Estimates, from a fitted model

# ML-estimated band-gap energy [eV]; ML-estimated highest optical phonon frequency [cm⁻¹]; ML-estimated coefficient of thermal conductivity [W/mK]; ML-estimated Young's modulus [GPa]; ML-estimated Debye temperature [kelvin]
KCl$_{0.98}$I$_{0.02}$ 8.13 150 4.88 22.5 224
Sr$_{2}$TiO$_{3}$H$_{0.03}$F$_{1.97}$ 3.41 956 2.24 107 385
Ca1.5Ni0.5SiO4 4.63 1024 2.61 139 563
Yb$_{0.06}$Cr$_{0.94}$Bi$_{2}$I$_{2}$O$_{11}$ 2.46 913 1.04 57 235
SnPbS$_{1.84}$Se$_{0.16}$ 1.10 264 0.478 46.4 193
Mg0.4Cd0.6P2 2.08 475 3.68 75 329
Lu$_{0.42}$Tm$_{0.58}$VO$_{4}$ 3.64 907 6.3 145 412
CsSnTaS$_{5}$ [P-1, #2] 1.69 434 0.86 37.4 188